Neural-network predictions for real and hypothetical materials:

compound, theory, remark, barrier height ΦBn [eV]
Ni2In on BeTe(001), ML-r2SCAN with HSE06 band edges, this method failed a lab check, 1.83